Output of a DFT surrogate for known or invented materials:

ML-r²SCAN+rVV10 predicts that hexagonal TiP₂ (space group P6₃/mmc) has a ΔE_f of -0.8 eV atom⁻¹.

ML-r2SCAN predicts that the monoclinic K₃In₅CuBi(111̄) surface (space group Cm) has a surface formation energy of 0.3 J/m2.

ML-r²SCAN+rVV10 predicts that triclinic SbB₃S₆ (space group P1̄) has a ΔE_f of -0.4 eV atom⁻¹.

ML-r2SCAN predicts that BaCa3Nb2 (space group C2/m) has a plasma energy ħω_p of 1.9 eV.

an ML model of the study of adsorption in HSE06 (starting from r²SCAN's structures) gives the (10-11) surface of RbHf4N5 (space group P63/mmc) an O adsorption energy (HSE06) of -1.7 eV.

ML-r²SCAN+rVV10 with HSE06 band edges gives a substitutional S impurity at the P site in monoclinic Cd₂Ge₂As₃P (space group C2) (in the growth that favours it most) (remark: further charges may be stable) a defect formation enthalpy with the Fermi energy at midgap of 0.8 eV.

ML-r2SCAN gives amorphous Mo70Sb30 oxynitride with 17% N (remark: a learned potential made the glass) a predicted electronic gap counting tail states of 2.2 eV.

ML-r2SCAN gives AgSb3Pt4Se7 (space group P4/mmm) a room-temperature resistivity of 58 μΩ cm.